These calculated values have been blurred a little, so none is exact.

Checked the approximate r2SCAN+rVV10 with HSE06 band edges barrier height for holes going from Ca₂Ta₂O₇ to GdTaO₄ for Fd-3m Ca2Ta2O7(100) on P2/c GdTaO4(001) (remark: 4f levels left out) and got about 0.52 eV.
If approximate r2SCAN+rVV10 with HSE06 band edges is used for I4/mmm Bi₂O₂Te(103) grown on Pnma Sb₂Se₃(101), the resulting barrier height for holes going from Bi₂O₂Te to Sb₂Se₃ is 0.59 eV.
Result for Cmm2 V₂MoO₈(010) grown on Pm3̄m CsPbCl₃(110), approximate r2SCAN+rVV10 with HSE06 band edges level, barrier height for holes going from V₂MoO₈ to CsPbCl₃: about -2.3 eV.
In the case of F4̄3m CdS(100) grown on P4₃2₁2 ZnP₂(001), the barrier height for holes going from CdS to ZnP₂ from approximate r2SCAN+rVV10 with HSE06 band edges is about -0.61 eV.
According to approximate r2SCAN+rVV10 with HSE06 band edges, the barrier height for holes going from SrCaSi to GaN for Pnma SrCaSi(100) grown on F4̄3m GaN(110) equals about 2.12 eV.
In the approximate r2SCAN+rVV10 with HSE06 band edges description of Fd3̄m C(111) grown on P6₃mc MgTe(101̄0), the barrier height for holes going from C to MgTe is about -0.31 eV.
Entry for F4̄3m ZnS(110) grown on Pnma YF₃(010): approximate r2SCAN+rVV10 with HSE06 band edges barrier height for holes going from ZnS to YF₃ = about 4.5 eV.
Approximate r2SCAN+rVV10 with HSE06 band edges puts the barrier height for holes going from ZnGeO₃ to C for R3̄ ZnGeO₃(0001) grown on Fd3̄m C(111) at 0.17 eV.
For P4₂/nmc ZrO₂(100) grown on F4̄3m CdSe(110), the barrier height for holes going from ZrO₂ to CdSe at the approximate r2SCAN+rVV10 with HSE06 band edges level of theory is -2.59 eV.
Here the barrier height for holes going from SrNb₂O₆ to Sb₂S₃ for P21/c SrNb2O6(010) on Pnma Sb2S3(100) is given by approximate r2SCAN+rVV10 with HSE06 band edges as -2.2 eV.
The approximate r2SCAN+rVV10 with HSE06 band edges number for the barrier height for holes going from Te to MoTe₂ of P3₁21 Te(101̄0) grown on P6₃/mmc MoTe₂(0001) is 0.4 eV.
Question: For P6₃/mmc K₃Sb(0001) grown on P3̄m1 Hf₂N₂S(0001), what is the barrier height for holes going from K₃Sb to Hf₂N₂S in approximate r2SCAN+rVV10 with HSE06 band edges? Answer: 1.59 eV.
At the approximate r2SCAN+rVV10 with HSE06 band edges level, the barrier height for holes going from LuNiSb to RbHoSe₂ for F-43m LuNiSb(110) on R-3m RbHoSe2(10-14) (remark: 4f levels left out) is about 1.9 eV.
Approximate r2SCAN+rVV10 with HSE06 band edges barrier height for holes going from Ba₂BiSbO₆ to TiPtGe for R3̄ Ba₂BiSbO₆(112̄0) grown on F4̄3m TiPtGe(110): about -1.28 eV.
Entry for P42/mnm TiO2(110) on P63/mmc TlInS2(0001): approximate r2SCAN+rVV10 with HSE06 band edges barrier height for holes going from TiO₂ to TlInS₂ = -3.18 eV.
